Approximate values from a learned model for materials that may not exist (not first-principles results)

At the ML-r²SCAN+rVV10 with HSE06 band edges level, a Se monovacancy in Ba<sub>2</sub>Cd<sub>2</sub>TeSe<sub>4</sub> [R3m, rhombohedral] (in the growth that favours it most) (remark: further charges may be stable) shows a defect formation enthalpy with the Fermi energy at midgap of 0.99 eV.

According to ML-HSE06, the (110) surface of Sc4N2S3 [P42/n] (from the bulk band edges) has an E<sub>vac</sub> − E<sub>VBM</sub> of 5.72 eV.

At the ML-r²SCAN level, GdB<sub>2</sub> on GaN(0001) shows a specific interfacial energy of 0.01 J/m2.

According to ML-r²SCAN, the (100) surface of KNi [P-1] has a surface energy per unit area of 0.15 J/m2.

At the ML-r²SCAN+rVV10 level, monolayer PtTe<sub>2</sub> contacted by Re(0001) shows an unrelaxed work of separation W<sub>sep</sub> of 1.73 J/m2.

According to ML-r²SCAN, Pt<sub>3</sub>Ti in contact with SiO<sub>2</sub> (remark: a learned potential made the glass; this method failed a lab check) has an effective work function of the metal on the dielectric of 4.68 eV.

According to ML-r²SCAN, intermetallic Ca<sub>2</sub>CuGa<sub>7</sub> [P4mm, tetragonal] has a shear modulus of 32.6 GPa.

At the ML-HSE06 level, Ge<sub>6</sub>Si<sub>11</sub> [R-3m, rhombohedral] shows a predicted bandgap of 1.03 eV.